At the ML-DFT (r2SCAN) level, Ta$_2$Pd$_9$Sn [P4/mmm, no. 123] shows an estimated E$_g$ of 0.00 eV.

According to ML-r2SCAN+rVV10, the nickel (001)/N-terminated ε-Fe2N-type ditantalum nitride (11$\bar{2}$1) interface (remark: this method failed a lab check) has a work of separation (WoS) of 3.36 J m-2.

At the ML-DFT (r2SCAN) level, As$_6$Ir$_3$O [Cmc2$_1$, no. 36] shows a bulk modulus B$_0$ of 157 GPa.

At the ML-r2SCAN+rVV10 level, amorphous La66Al34 oxide (remark: a learned potential made the glass) shows a modulus of elasticity in tension of 86 GPa.

At the ML-r2SCAN+rVV10 level, a-(TiO$_2$)$_{0.876}$(Bi$_2$O$_3$)$_{0.073}$(Al$_2$O$_3$)$_{0.051}$ (remark: a learned potential made the glass) shows a ρ of 4.69 g/cm³.

At the ML-r2SCAN+rVV10 level, Ba2HoSbS5 [Cmc21] shows a hole effective mass m$_h$* of 0.71 m_e.

At the ML-DFT (r2SCAN) level, the (1 0 0) BaAg$_2$HfTe$_4$ surface [I222, no. 23] shows a surface energy γ of 0.21 J m-2.

At the ML-DFT (r2SCAN) level, the (01$\bar{1}$2) ZnMnHf$_2$O$_6$ surface [R3, no. 146] shows a surface energy γ of 1.29 J m-2.

At the ML-DFT (r2SCAN) level, YGa$_7$Se$_{20}$ [Cm, no. 8] (at 300 K) shows a k$_L$ (no isotope scattering) of 1.30 W m-1 K-1.

According to ML-DFT (r2SCAN), the interchange of one Mo atom and one Ti atom in Ti$_{15}$Sn$_2$Ge$_4$Mo$_3$ [P2/m, no. 10] (charge: 0) has a site-exchange energy for two neighboring atoms of -0.12 eV.

At the ML-DFT (r2SCAN) level, Sc$_4$Al$_2$CuAg [R$\bar{3}$m, no. 166] shows a bulk modulus B$_0$ of 86 GPa.

At the ML-r2SCAN+U+rVV10 level, H4W2Br6NCl3 [C2/c] shows an electron band mass of 5.6 m_e.

According to ML-r2SCAN with HSE06's shift, a-Sb$_{26}$B$_{25}$Se$_{49}$ (remark: a learned potential made the glass; this method failed a lab check) has an estimated Tauc gap of 1.33 eV.

According to ML-DFT (r2SCAN), amorphous SiO2/HfO2 with an oxide layer of 75% Ta and 25% Po (remark: a learned potential made the glass; this method failed a lab check; the HfO2 is largely crystalline) has a V$_{th}$ shift of -0.675 V.

At the ML-r2SCAN+rVV10 level, Fe6Br2Cl4O3 [Cmcm] shows an estimated E$_g$ of 0.83 eV.

According to ML-r2SCAN with hybrid band edges, amorphous B0.7Ca0.3O1.35 on InAs (remark: a learned potential made the glass; this method failed a lab check) has a conduction band offset ΔE$_c$ (positive if lower in InAs) of 4.62 eV.

At the ML-r2SCAN+rVV10 with HSE06 band edges level, cubic gallium arsenide (110) with a tetragonal tungsten disilicide (101) overlayer (remark: this method failed a lab check) shows an n-SBH of 0.46 eV.

At the ML-r2SCAN with HSE06's shift level, a-(Ta$_2$O$_5$)$_{0.328}$(La$_2$O$_3$)$_{0.234}$(SiO$_2$)$_{0.438}$ (remark: a learned potential made the glass; this method failed a lab check) shows an estimated Tauc gap of 5.15 eV.

According to ML-DFT (r2SCAN), InScN$_2$ [R$\bar{3}$m, no. 166] has an ε$_{elec}$ from r2SCAN of 8.1.

At the ML-DFT (r2SCAN) level, the (10$\bar{1}$1) KYSe$_2$ surface [R$\bar{3}$m, no. 166] shows a surface energy γ of 0.56 J m-2.

At the ML-r2SCAN+rVV10 level, monoclinic bismuth oxide (11$\bar{1}$) on ferroelectric orthorhombic hafnium oxide (100) (remark: this method failed a lab check) shows a work of interfacial separation of 1.03 J m-2.

At the ML-hybrid DFT (HSE06) level, Sn on In's site in Sr2In2O5 [Ima2] (remark: further charges may be stable) shows a (+1/0) level relative to the valence band maximum of 2.34 eV.

According to ML-r2SCAN+rVV10, ML tungsten disulfide contacted by zirconium nitride (100) has an ideal work of separation (unrelaxed) of 1.05 J m-2.

According to ML-r2SCAN, quasi-harmonic to first order, BaTi$_3$Nb$_4$O$_{17}$ [Cmcm, no. 63] has an α$_V$/3 at 300 K (r2SCAN) of 4.9 ×10⁻⁶ K⁻¹.

At the ML-DFT (r2SCAN) level, a largely disordered La$_3$Ti/a-ZrO$_2$ gate stack, interfacial oxygen 2 nm⁻² (remark: a learned potential made the glass; this method failed a lab check) shows an effective work function of 3.47 eV.

According to ML-DFT (r2SCAN), Mg3B7O13F [R3c] has a hole effective mass m$_h$* of 9.5 m_e.

According to ML-DFT (r2SCAN), barium in contact with InAlP$_2$ (001) has an interfacial energy σ of -1.87 J m-2.

According to ML-DFT (r2SCAN), the (1 0 $\bar{1}$) NbCoNi$_6$ surface [C2/m, no. 12] has a work function of 4.50 eV.

According to ML-r2SCAN with HSE06 band edges, RhPb in contact with silicon (001), with Ba segregated at the interface (remark: this method failed a lab check) has an n-SBH of 0.50 eV.

At the ML model of a dielectric-dependent hybrid with spin–orbit coupling level, the junction between β-Al$_{1.5}$In$_{0.5}$O$_3$ and β-Al$_{0.75}$In$_{0.25}$GaO$_3$, pseudomorphic on β-Al$_{0.75}$Ga$_{1.25}$O$_3$(001) (remark: this method failed a lab check) shows a valence band offset ΔE$_v$ (positive if lower in β-Al$_{0.75}$In$_{0.25}$GaO$_3$) of -0.19 eV.

At the ML-r2SCAN+rVV10 level, KRb3Sn7Cl18 [Pnma] (remark: without LO-TO splitting) shows a highest phonon wavenumber at q = 0 (without LO–TO splitting) of 285 1/cm.

At the ML-DFT (r2SCAN) level, the (1 0 0) HfSbSe surface [P4/nmm, no. 129] shows a work function of 4.43 eV.